Task: estimate the ML-r²SCAN result for Ag3W on a ZrO2 substrate (remark: a learned potential made the glass).
Answer: unrelaxed work of separation 0.71 J/m²

Q: What does ML-r²SCAN give for Si3Ru on a HfO2 substrate (remark: a learned potential made the glass)?
A: The unrelaxed work of separation is 1.84 J/m².

Task: estimate the ML-r²SCAN result for Mn3W on amorphous Al2O3 (remark: a learned potential made the glass).
Answer: unrelaxed work of separation 2.32 J/m²

Q: What does ML-r²SCAN give for crystalline Zr3CuN4 on a ZrO2 substrate, with 7 O/nm² at the interface (remark: a learned potential made the glass)?
A: The unrelaxed work of separation is 4.47 J/m².